{"formula": "CdCs2Mg2O4", "sg": "Amm2, No. 38", "xc": "ML-r2SCAN", "r2SCAN band gap before spin-orbit correction [eV]": 2.7}
{"formula": "HgN2O6", "sg": "P2_1/c, No. 14", "xc": "ML-r²SCAN+rVV10", "slope of E_g versus pressure [meV/GPa]": 15}